Predictions of a model fitted to DFT for known or invented materials:

amorphous Nb63As22Se15 was studied in ML-r²SCAN with HSE06's shift (remark: a learned potential made the glass; this method failed a lab check), where its predicted Tauc gap equals 2.68 eV.
YGa2/c-BN(110) was studied in ML-r2SCAN meta-GGA, where its interface energy equals 3.10 J m⁻².
ZrRuSi/InP(110) was studied in ML-r2SCAN meta-GGA, where its interface energy equals 0.58 J m⁻².
Within ML-r²SCAN+rVV10, Sr3P2H4 (space group No. 12) is found to have an effective mass of electrons of 0.59 m₀.
Within ML-r²SCAN+rVV10 with HSE06 band edges, N on S's site in SiSbAsS5 (space group P21) (remark: further charges may be stable) is found to have an acceptor ionization energy (0/-) of 0.69 eV.
Within ML-r2SCAN meta-GGA, CrSeO6 (space group P21/c) is found to have a static dielectric constant of 7.8.
amorphous Si12Ga9Se59S20 was studied in ML-HSE06 hybrid DFT (remark: a learned potential made the glass), where its predicted bandgap without tail states equals 2.23 eV.
A neutral Se vacancy defect in Mg4B6O12Se (space group No. 217) (selenium-rich environment) was studied in ML-r2SCAN meta-GGA, where its energy of formation equals 5.49 eV.
SiRu2O7 (space group P-1) was studied in ML-r²SCAN+rVV10, where its predicted band gap equals 0.18 eV.
Within ML-r²SCAN+rVV10, the M′-fergusonite-type YTaO4(−111)/Ga(010) interface (remark: this method failed a lab check) is found to have an ideal work of separation of 0.69 J m⁻².
Within ML-r²SCAN+rVV10 with HSE06 band edges, the Pb-terminated tetragonal perovskite-type PbTiO3(100)/Ta(110) interface is found to have an n-type Schottky barrier height of 0.49 eV.
Within ML-r2SCAN meta-GGA, Be2CoSe4 (beryllium cobalt selenide) (space group No. 12) is found to have a plasma frequency of 2.46 eV.